Compound	Space group	Functional	Electronic permittivity
Li2CaSiO4	Pmn2_1	ML-hybrid DFT (HSE06)	2.7